Machine-learning estimates, not calculations

With ML-predicted r2SCAN+rVV10, we obtain for a hexagonal YCu5 (10-10)/tetragonal Ba2OTe (001) stack (remark: this method failed a lab check: work of separation) a work of separation of 0.88 J/m².

With ML-predicted r2SCAN+rVV10, we obtain for a body-centered cubic W (110)/bixbyite Gd2O3 (110) stack (remark: this method failed a lab check: work of separation) a work of separation of 2.11 J/m².

Calculations on C (111) (diamond type) with an Al (111) overlayer with ML-predicted r2SCAN+rVV10 (remark: this method failed its lab check) yield a work of separation of 0.78 J/m².

Calculations on Pbam Bi2Al4O9(100) on Pnma LaRhO3(100) with ML-predicted r2SCAN+rVV10 yield a work of separation of 0.9 J/m².

With ML-predicted r2SCAN+rVV10, we obtain for an anti-ThCr2Si2-type Gd2BiO2 (101)/hexagonal Tc (10-10) stack a work of separation of 2.27 J/m².

With ML-predicted r2SCAN+rVV10, we obtain for I41/amd TiO2(101) on Fm-3m Na2Te(110) a work of separation of 0.68 J/m².

With ML-predicted r2SCAN+rVV10, we obtain for a tetragonal WSi2 (001)/cubic PbSe (111) stack (remark: this method failed a lab check: work of separation) a work of separation of 0.73 J/m².

Calculations on R-3m Pt3Te4(0001) on Pmmn Ag3Sn(100) with ML-predicted r2SCAN+rVV10 yield a work of separation of 0.85 J/m².

With ML-predicted r2SCAN+rVV10, we obtain for a fcc Cu (110)/cubic YN (100) stack (remark: this method failed a lab check: work of separation) a work of separation of 1.77 J/m².

Calculations on a tetragonal TaO2 (101)/TiO2 (101) [I41/amd] stack with ML-predicted r2SCAN+rVV10 (remark: this method failed a lab check: work of separation) yield a work of separation of 1.97 J/m².

With ML-predicted r2SCAN+rVV10, we obtain for a trigonal CaMg2Bi2 (0001)/tetragonal Ca4As2O (101) stack a work of separation of 1.16 J/m².

Calculations on a cubic Na2S (111)/tetragonal MgF2 (100) stack with ML-predicted r2SCAN+rVV10 yield a work of separation of 0.33 J/m².

Calculations on a tetragonal WB (001)/cubic GaAs (110) stack with ML-predicted r2SCAN+rVV10 (remark: this method failed a lab check: work of separation) yield a work of separation of 1.56 J/m².

Calculations on an orthorhombic CoB (110)/cubic GaAs (110) stack with ML-predicted r2SCAN+rVV10 (remark: this method failed a lab check: work of separation) yield a work of separation of 2.47 J/m².

Calculations on a tetragonal Zr3Ge (100)/tetragonal Hf3Ge (100) stack with ML-predicted r2SCAN+rVV10 yield a work of separation of 4.43 J/m².

With ML-predicted r2SCAN+rVV10, we obtain for a B3 AlSb (110)/monoclinic Cu2SiSe3 (010) stack a work of separation of 0.67 J/m².

Calculations on La(111) on AlF3(01−12) (rhombohedral trifluoride structure) with ML-predicted r2SCAN+rVV10 (remark: this method failed a lab check: a work of adhesion's change between two substrates) yield a work of separation of 1.06 J/m².

With ML-predicted r2SCAN+rVV10, we obtain for Co2Si-structured Ni2Si (210) with a Ti (0001) overlayer (remark: this method has passed no lab check, and failed one on pairs that react) a work of separation of 4.65 J/m².

Calculations on Pm-3m VIr3(111) on Pnma YFeO3(110) with ML-predicted r2SCAN+rVV10 (remark: this method failed a lab check: work of separation) yield a work of separation of 2.45 J/m².

With ML-predicted r2SCAN+rVV10, we obtain for a rhombohedral Ni3S2 (10-11)/cubic SrTl (100) stack a work of separation of 2.12 J/m².

Calculations on CuPd(110) on PdSi(111) (MnP structure) with ML-predicted r2SCAN+rVV10 (remark: this method has passed no lab check, and failed one on pairs that react) yield a work of separation of 3.12 J/m².

With ML-predicted r2SCAN+rVV10, we obtain for P42/mnm CrO2(110) on Pm-3m LaZn(110) a work of separation of 3.51 J/m².

Calculations on a tetragonal BaTe2 (101)/monoclinic Ba2TiO4 (010) stack with ML-predicted r2SCAN+rVV10 yield a work of separation of 0.6 J/m².

Calculations on an orthorhombic GdAlO3 (100)/tetragonal InGaSb2 (100) [zincblende (110)] stack with ML-predicted r2SCAN+rVV10 yield a work of separation of 0.38 J/m².

With ML-predicted r2SCAN+rVV10, we obtain for Cmcm CaSO4(100) on Fm-3m Rb2PtCl6(111) a work of separation of 0.28 J/m².

Calculations on NiAl(110) on LiF(001) (rock salt structure) with ML-predicted r2SCAN+rVV10 (remark: this method failed a lab check: a work of adhesion's change between two substrates) yield a work of separation of 0.37 J/m².

Calculations on a cubic BaNbO3 (100)/body-centered cubic W (110) stack with ML-predicted r2SCAN+rVV10 yield a work of separation of 2.53 J/m².

Calculations on a monoclinic Ti8Se3 (001)/cubic Si (111) stack with ML-predicted r2SCAN+rVV10 (remark: this method failed a lab check: work of separation) yield a work of separation of 2.86 J/m².

With ML-predicted r2SCAN+rVV10, we obtain for a hexagonal Hf (0001)/rhombohedral SrSn2As2 (0001) stack a work of separation of 1.59 J/m².

Calculations on an A15 Nb3Te (110)/3C-Ag (111) stack with ML-predicted r2SCAN+rVV10 yield a work of separation of 2.96 J/m².

With ML-predicted r2SCAN+rVV10, we obtain for a tetragonal SrGa4 (112)/orthorhombic Ti3B4 (001) stack a work of separation of 2.59 J/m².

Calculations on an orthorhombic LaScO3 (001)/orthorhombic CaSnO3 (010) stack with ML-predicted r2SCAN+rVV10 yield a work of separation of 1.84 J/m².